Approximate values from a learned model for possibly hypothetical materials

When monoclinic C$_{12}$H$_{10}$P$_2$S$_2$ (P2$_1$) is calculated with ML-r2SCAN+rVV10, the speed of sound (longitudinal) is 3.38 km/s.
We ran ML-r2SCAN on rhombohedral WDy$_6$O$_{12}$ (R$\bar{3}$) and found that its speed of sound (longitudinal) is 5.45 km/s.
When tetragonal Sc$_3$Y$_{12}$N$_{11}$ (I4/mcm) is calculated with ML-r2SCAN+rVV10, the speed of sound (longitudinal) is 6.92 km/s.
When triclinic Cs6Sb6SiSn (P1, no. 1) is calculated with ML-r2SCAN+rVV10, the speed of sound (longitudinal) is 2.28 km/s.
We ran ML-r2SCAN+rVV10 on Ra5H5NO3SCd (P21/c) and found that its speed of sound (longitudinal) is 3.14 km/s.
When Am3Zn4RhO12 (R-3m) is calculated with ML-r2SCAN+U, the speed of sound (longitudinal) is 5.37 km/s.
We ran ML-r2SCAN on cubic Co$_2$Nb$_4$N (Fd$\bar{3}$m) and found that its speed of sound (longitudinal) is 6.55 km/s.
When tetragonal TiSiCo$_2$Pt$_2$Al$_2$ (P$\bar{4}$m2) is calculated with ML-r2SCAN, the speed of sound (longitudinal) is 5.58 km/s.
When orthorhombic Ga$_5$Ni$_3$ (Cmcm) is calculated with ML-r2SCAN, the speed of sound (longitudinal) is 5.28 km/s.
We ran ML-r2SCAN on CuAlRhO4 (P4122) and found that its speed of sound (longitudinal) is 6.90 km/s.
When tetragonal BiInBa$_2$N (P4/mmm) is calculated with ML-r2SCAN+rVV10, the speed of sound (longitudinal) is 3.55 km/s.
We ran ML-r2SCAN+U on rhombohedral Fe$_4$Mn$_2$Ti$_3$O$_{12}$ (R3m) and found that its speed of sound (longitudinal) is 7.28 km/s.
When MgCoO(AsO4) (P-1) is calculated with ML-r2SCAN+U, the speed of sound (longitudinal) is 6.81 km/s.
We ran ML-r2SCAN+rVV10 on monoclinic C$_6$H$_8$ClHgB$_2$ (C2/c) and found that its speed of sound (longitudinal) is 2.71 km/s.
When Sc3PdZn8 (R3m) is calculated with ML-r2SCAN, the speed of sound (longitudinal) is 5.08 km/s.
When triclinic Cu$_7$Ba$_5$K$_7$O$_{12}$ (P$\bar{1}$) is calculated with ML-r2SCAN+U, the speed of sound (longitudinal) is 3.99 km/s.